Surrogate-model predictions

With surrogate HSE06, we obtain for mobile interstitial Ge in the -2 charge state in cubic BN a rate-limiting migration barrier of 2.42 eV.

Calculations on vacancy-assisted P on O sites (with V_O) carrying total charge +1 in Al2O3 (corundum) with ML-estimated r2SCAN yield a long-range migration barrier of 2.67 eV.

With surrogate r2SCAN, we obtain for Zr_C bound to a nearest-neighbour C vacancy, q = -2 in 3C-SiC a kinetic barrier to long-range diffusion of 5 eV.

Calculations on Mn atom at an interstitial site in charge state +3 in tetragonal ZrO2 with ML-estimated r2SCAN yield a diffusion barrier of 2.11 eV.